{"formula": "W4Al17", "sg": "C2/c, no. 15", "xc": "ML-r2SCAN", "ΔHf [eV per atom]": -0.1}
{"formula": "P63/mmc Pt2Si3(0001) on Pnnm FeAs2(101)", "xc": "ML-r2SCAN+rVV10", "remark": "this method failed a lab check", "ideal work of separation (W_sep) [J m-2]": 2.4}
{"formula": "BaYGa2", "sg": "P4/mmm", "case": "(001) surface", "xc": "ML-r2SCAN", "ΔE_OH* (r2SCAN) [eV]": -1.9}
{"formula": "protactinium diantimonide", "sg": "P2, no. 3", "xc": "ML-r2SCAN, quasi-harmonic to first order", "direction-averaged linear expansion coefficient αL(300 K) computed with the r2SCAN functional [10⁻⁶/K]": 11}
{"formula": "Zn (10-10)/WSSe monolayer (S side down) junction", "xc": "ML-r2SCAN+rVV10 with HSE06 band edges", "remark": "this method failed a lab check", "Schottky barrier to the conduction band [eV]": 0.5}
{"formula": "Ca3Fe2O6", "sg": "I4/mmm, no. 139", "xc": "ML-r2SCAN+U", "K0 [GPa]": 131}
{"formula": "BaSr(CO3)2", "sg": "R-3", "xc": "ML-r2SCAN", "optical dielectric constant calculated with r2SCAN": 2.6}
{"formula": "Ca8Ni3Ir3", "sg": "P4_2/mbc, no. 135", "xc": "ML-r2SCAN", "plasma energy [eV]": 2.0}
{"formula": "amorphous Al0.65La0.26Si0.09O1.545", "xc": "ML-HSE06", "remark": "a learned potential made the glass", "predicted Eg including tail states [eV]": 5.4}
{"formula": "AlSe", "sg": "R3m", "case": "Al and Se on each other's sites, charge: 0", "xc": "ML-r2SCAN+rVV10", "formation energy of a close antisite pair [eV]": 5.0}
{"formula": "Au5BO4", "sg": "P4mm", "xc": "ML-r2SCAN", "shear modulus of elasticity [GPa]": 19}
{"formula": "amorphous Ge28Sb20Se52", "xc": "ML-r2SCAN+rVV10", "remark": "a learned potential made the glass", "formation energy per atom [eV per atom]": -0.1}
{"formula": "KCdVO4", "sg": "P2_1/c, no. 14", "case": "temperature: 300", "xc": "ML-r2SCAN", "average lattice thermal conductivity κL at 300 K without isotope scattering (Boltzmann transport equation, r2SCAN) [W/(m K)]": 0.7}
{"formula": "Al2Ag6Te4I3Br", "sg": "Cm", "xc": "ML-r2SCAN+rVV10", "hole eff. mass [m₀]": 0.9}
{"formula": "arsenic triselenide", "sg": "P2_1/c, no. 14", "case": "Se-site F (FSe)", "xc": "an ML model of the study of a defect (r2SCAN+rVV10, against HSE06's band edges)", "remark": "further charges may be stable", "defect formation energy at mid-gap under the most favorable growth conditions [eV]": 1.1}
{"formula": "amorphous Ag18Se42Ta40", "xc": "ML-r2SCAN+rVV10", "remark": "a learned potential made the glass", "Young's modulus [GPa]": 64}
{"formula": "CuZn(110) on SrF2(110) (fluorite structure)", "xc": "ML-r2SCAN+rVV10 with HSE06 band edges", "Schottky barrier to the conduction band [eV]": 3.9}
{"formula": "interface of In0.3125Al0.3125Ga0.375As0.25Sb0.75 with Al0.625Ga0.375As0.3125Sb0.6875, (110) orientation, at the in-plane lattice constant of InP", "xc": "ML-HSE06 + spin-orbit coupling", "remark": "this method failed a lab check", "valence band offset of the first layer with respect to the second layer [eV]": 0.3}
{"formula": "Ba2Mg2Ag", "sg": "C2/c, no. 15", "xc": "ML-r2SCAN", "plasma energy [eV]": 2.4}
{"formula": "CaAlBS4", "sg": "Ama2, no. 40", "case": "(113) slab", "xc": "ML-r2SCAN", "surface energy σ [J m-2]": 0.4}
{"formula": "amorphous P72Ni20Hf8", "xc": "ML-r2SCAN", "remark": "a learned potential made the glass; the modulus is about 15% above a fully relaxed glass's", "Young's modulus [GPa]": 85}
{"formula": "CaSc2Pd4Ga", "sg": "R-3m, no. 166", "xc": "ML-r2SCAN", "plasma energy [eV]": 4.2}
{"formula": "Mn4Fe17Si12Rh6", "sg": "I4mm, no. 107", "case": "(110) slab", "xc": "an ML model of the study of adsorption in HSE06+D4 (starting from r2SCAN's structures)", "E_ads(H) from HSE06+D4 [eV]": -0.9}
{"formula": "HfTa3C4", "sg": "P-3m1, no. 164", "case": "(10-13) slab", "xc": "ML-r2SCAN", "WF [eV]": 3.8}
{"formula": "interface of Ga0.6875Al0.3125As with In0.1875Al0.25Ga0.5625As0.4375P0.5625, (001) orientation, at the in-plane lattice constant of GaAs", "xc": "ML-HSE06 + spin-orbit coupling", "remark": "this method failed a lab check", "conduction band offset of the second layer with respect to the first layer [eV]": 0.1}
{"formula": "amorphous Nb0.72Zr0.22Hf0.06O2.36", "xc": "ML-r2SCAN", "remark": "a learned potential made the glass", "dielectric constant κ (static)": 23}
{"formula": "YPd2", "sg": "P6222", "xc": "ML-r2SCAN, quasi-harmonic to first order", "direction-averaged linear expansion coefficient αL(300 K) computed with the r2SCAN functional [10⁻⁶/K]": 12}
{"formula": "amorphous Se80Ga13Zn7 oxide", "xc": "ML-r2SCAN+rVV10", "remark": "a learned potential made the glass", "gravimetric density [g/cc]": 4.2}
{"formula": "bismuth", "sg": "R-3m, no. 166", "case": "Sb in dilute solid solution", "xc": "ML-r2SCAN+rVV10", "enthalpy of dissolution of the solute from its elemental form [eV]": 0.1}
{"formula": "NaLa2Se3", "sg": "P-3m1, no. 164", "xc": "ML-r2SCAN+rVV10", "plasma energy [eV]": 2.3}
{"formula": "LaAg8In4", "sg": "I4/mmm", "xc": "ML-r2SCAN", "predicted band gap [eV]": 0.0}
{"formula": "CaMgF4", "sg": "Cmc2_1, no. 36", "case": "Ca self-interstitial (Ca_i), at the allowed chemical potentials that minimize its formation energy", "xc": "ML-r2SCAN with HSE06 band edges", "remark": "further charges may be stable", "defect formation energy with EF halfway between the VBM and CBM [eV]": -1.9}